Machine-learning estimates, not calculations

[ML-estimated HSE06] θ-Al2O3, Na_Al-Li_i pair: pair binding energy (Na_Al(0) + Li_i(+1) → Na_Al–Li_i(+1)) = 0.54 eV